Machine-learning estimates, not calculations

Crystal	Space group	Case	Method	Remark	Result
rock-salt MgO	-	strontium-aluminum pair (Sr_Mg–Al_Mg)	surrogate HSE06	-	binding energy (positive if they attract) (between neutral defects) 0.06 eV
h-BN	P63/mmc	Sb on B's site next to W on B's site	ML-HSE06	shallow levels aren't counted	transition level above valence band (+2/+1) 1.83 eV
polar orthorhombic HfO2	Pca2_1	tungsten-potassium pair (W_Hf–K_Hf)	ML-estimated HSE06	-	binding energy (positive if they attract) (K_Hf(-3) + W_Hf(-5) → K_Hf–W_Hf(-8)) -1.4 eV
Cu2O (copper oxide)	Pn-3m	zinc-yttrium pair (Zn_Cu–Y_Cu)	ML-estimated HSE06	-	binding energy (positive if they attract) (Y_Cu(+1) + Zn_Cu(+1) → Y_Cu–Zn_Cu(+2)) -0.1 eV
Y2O3	Ia-3	B migration by the interstitial mechanism, bixbyite, charge -1	ML-predicted r²SCAN	-	migration barrier 1.75 eV
wurtzite ZnO	-	yttrium–vacancy pair moving on the zinc sublattice, q=-1	surrogate r²SCAN	-	migration barrier 1.32 eV
alpha-Al2O3	R-3c	nickel-sulfur pair (Ni_i–S_O)	estimated HSE06	-	binding energy (positive if they attract) (between neutral defects) 0.48 eV
zinc-blende GaP	-	nitrogen–vacancy pair moving on the phosphorus sublattice, q=+1	estimated r²SCAN	-	migration barrier 2.76 eV